* BiAlO₃/KNbO₃ heterostructure (substrate: BiScO₃(001)): an ML model of a dielectric-dependent hybrid+SOC (remark: this method failed a lab check) hole barrier from the first layer into the second 0.37 eV
* ZnZr₄N₃ [P6₃/mmc]: ML-r2SCAN, quasi-harmonic to first order mean linear thermal expansion at 300 K by r2SCAN 7.8 10⁻⁶/K
* GeBrF [Pnma]: ML-hybrid DFT (HSE06) predicted band gap 4.07 eV
* Ca0.5Pb0.5ZrO3/KNb0.25Sb0.75O3 on YScO3(001): an ML model of a dielectric-dependent hybrid+SOC (remark: this method failed a lab check) electron barrier from the first layer into the second -2.72 eV
* ScF₃(110) [Pm3̄m]/YCuS₂(100) [Pnma] interface: ML-r2SCAN+rVV10 with HSE06 band edges valence offset (film less substrate) -5.42 eV
* 54.4In2O3–40SiO2–5.6Ga2O3 glass (mol%): ML-r2SCAN+rVV10 (remark: a learned potential made the glass) Young's modulus 96 GPa
* Y₂GeO₅ (210) [Pbcm]: an ML model of the study of adsorption in HSE06 (starting from r2SCAN's structures) adsorption energy of O by HSE06 2.71 eV
* NbCoTh₁₄Au₁₄H₁₆ [P4]: ML-hybrid DFT (HSE06) predicted band gap 0.00 eV
* CrHf on amorphous ZrO₂: ML-DFT (r2SCAN) (remark: a learned potential made the glass; this method failed a lab check) effective work function 3.72 eV
* film of ErAuSn(110) [F4̄3m] on BeS(110) [F4̄3m]: ML-r2SCAN+rVV10 (remark: this method failed a lab check) work of separation 0.72 J/m²
* PbHo₂CdO₆ [R3]: ML-DFT (r2SCAN) (remark: 4f levels left out) predicted band gap 2.04 eV
* La₂O₂(CN₂) [P3̄m1]: ML-DFT (r2SCAN) static dielectric constant 12.6
* amorphous Si50Li36B14 oxide: ML-r2SCAN with HSE06's shift (remark: a learned potential made the glass; this method failed a lab check) predicted Tauc gap 6.92 eV
* Sr₂MgZnS₄ [Pmmm]: ML-DFT (r2SCAN) hole mass 0.96 m_e
* Mg2Sc2O5 [P-4m2], temperature: 300: ML-DFT (r2SCAN) mean lattice thermal conductivity with one isotope of each element at 300 K by the Boltzmann equation in r2SCAN 17.2 W/(m K)
* monolayer WSe2 on VSe2: ML-r2SCAN+rVV10 with HSE06 band edges (remark: this method failed a lab check) electron barrier 1.56 eV